A fitted model's guesses for known or invented materials.

We ran ML-r2SCAN+rVV10 on Ti25.3Ge8O66.7 glass (remark: a learned potential made the glass) and found that its ⟨CN_cation⟩ is 5.24.
When a substitutional aluminum impurity at the beryllium site in tetragonal As2 Be1 Si1 (I-42d) (Δμ at the growth limit of lowest defect ΔHf) is calculated with ML-r2SCAN with HSE06 band edges (remark: further charges may be stable), the E_form at the VBM (q = 0) is 1.33 eV.
We ran ML-DFT-r2SCAN on orthorhombic Al1 Mg1 Ni1 (Cmcm) and found that its R at the reflectance dip is 48.9 %.
When Co18H36F6N4NiO6S4 (P-1) is calculated with ML-r2SCAN+rVV10 shifted to the HSE06 gap, the optical anisotropy Δn (589 nm) is 0.113.